crystal  space group  method  resistivity ρ at 300 K [micro-ohm cm]
V₂Ni₂Al  Immm  ML-r2SCAN  41.3
Zn₃In₂₀Ir₂  P6̄2m  ML-r2SCAN  38.5
Rh₃Te₄  C2/m  ML-PBEsol  48
Ir₂PtGe₇  I4/mmm  ML-r2SCAN  38.2